Predictions of a model fitted to DFT for known or invented materials (not simulated directly).

Task: estimate the ML-r2SCAN meta-GGA result for Hf3Ca on amorphous ZrO2 (remark: a learned potential made the glass).
Answer: work of adhesion W_ad for rigid separation 3.55 J/m²

Q: What does ML-r2SCAN+rVV10 give for Sc4GaTe3 in P2/c?
A: The predicted energy band gap is 0.00 eV.

Task: estimate the ML-r2SCAN meta-GGA result for the (10-10) surface of lithium metagallate in P6_3/mmc.
Answer: surface energy γ 1.11 J/m²

Task: estimate the ML-r2SCAN+rVV10 result for Ag(001) on OsB2(210) (ruthenium diboride structure) (remark: this method failed a lab check).
Answer: ideal work of separation 2.28 J/m²